Neural-network predictions for possibly hypothetical materials (not calculations):

compound; space group; method; result
Li2VSi2Pt4Rh; #123; ML-DFT (r2SCAN); interband ε2 at 0.5 eV 48
Zn9Al5Pr3Ca; #62; ML-DFT (r2SCAN); interband ε2 at 2 eV 29.2
Ni2O9; #2; ML-r²SCAN+rVV10; Debye sound velocity vD 2.27 km/s
NaLuS2 (10-14) [R-3m] grown on IrGe (001) [Pnma]; -; ML-r²SCAN+rVV10; shortest interatomic distance across the interface 2.42 Å